| formula | space group | theory | result |
|---|---|---|---|
| Cd2AsPO7 | Cm | ML-hybrid DFT (HSE06) | reflectance below the gap 0.08 |
| MgCd4Te5 | P3m1 | ML-r2SCAN+rVV10 and r2SCAN | largest shear d 9 pC/N |